Estimates for ideal, clean interfaces

## SrTl(110)/strontium titanate (110) junction
ML-r²SCAN+rVV10 results
remark: this method failed a lab check: work of separation
work of separation: 1.64 J/m2

## Fm-3m ThSe(100) on P63/mmc Os(10-10)
ML-r²SCAN+rVV10 results
work of separation: 3.74 J/m2

## Fddd RuAl2(001) on Pnma SrCaSi(001)
ML-r²SCAN+rVV10 results
work of separation: 1.87 J/m2

## Pd7Se4(010)/silver(111) junction
ML-r²SCAN+rVV10 results
work of separation: 1.8 J/m2

## iron(110) on PtCoO2(01−12) (delafossite structure)
ML-r²SCAN+rVV10 results
remark: this method has passed no lab check, and failed one on pairs that react
work of separation: 3.41 J/m2

## bismuth metasilicate (100)/La2GeI2(0001) junction
ML-r²SCAN+rVV10 results
work of separation: 0.21 J/m2

## LiPd(0001)/MgBe2N2(10-11) junction
ML-r²SCAN+rVV10 results
remark: this method failed a lab check: work of separation
work of separation: 1.1 J/m2

## La10Si8O3(10-10)/zirconium(0001) junction
ML-r²SCAN+rVV10 results
work of separation: 2.55 J/m2

## Fdd2 Au2O3(110) on F-43m GaP(110)
ML-r²SCAN+rVV10 results
work of separation: 3.15 J/m2

## P63/mmc Zr(10-11) on Pnma Ca2SiO4(010)
ML-r²SCAN+rVV10 results
remark: this method failed a lab check: work of separation
work of separation: 1.55 J/m2

## zinc selenide (110)/thallium bismuth sulfide (10-14) junction
ML-r²SCAN+rVV10 results
work of separation: 0.64 J/m2

## Mo3Ge(111)/nickel nitride (0001) junction
ML-r²SCAN+rVV10 results
work of separation: 4.39 J/m2